Surrogate-model predictions

Compound, Functional, Remark, Work of interfacial separation [J m⁻²]
CdTe(110) [F-43m] on top of TlInS2(0001) [P63/mmc], ML-predicted r2SCAN+rVV10, -, 0.2
NbN(100) [Fm-3m] on top of WP2(010) [Cmc21], ML-predicted r2SCAN+rVV10, -, 1.8
Hf(0001) [P63/mmc] on top of BeSiN2(100) [Pna21], ML-predicted r2SCAN+rVV10, this method failed a lab check: work of separation, 3.4
CoGe(001) [C2/m] on top of CaGeN2(001) [I-42d], ML-predicted r2SCAN+rVV10, this method failed a lab check: work of separation, 2.4
P42/mnm GeO2(110) on Fd-3m Ge(110), ML-predicted r2SCAN+rVV10, -, 1.3
HoTl(110) [Pm-3m] on top of CdUO4(010) [Cmmm], ML-predicted r2SCAN+rVV10, this method failed a lab check: work of separation, 2.5
AuSn(10-11) [P63/mmc] on top of Cu(100) [Fm-3m], ML-predicted r2SCAN+rVV10, -, 2.3
KErS2(0001) [R-3m] on top of TlInSe2(100) [I4/mcm], ML-predicted r2SCAN+rVV10, -, 0.3
LuRh2(110) [Fd-3m] on top of Pd4S(001) [P-421c], ML-predicted r2SCAN+rVV10, -, 3.9
ZrB2(0001) [P6/mmm] on top of LaRu2(100) [Fd-3m], ML-predicted r2SCAN+rVV10, -, 5
Ti(0001) [P63/mmc] on top of Nb5Si3(101) [I4/mcm], ML-predicted r2SCAN+rVV10, -, 4.5
Pt5Se4(001) [P21/c] on top of CoAl(110) [Pm-3m], ML-predicted r2SCAN+rVV10, -, 2.1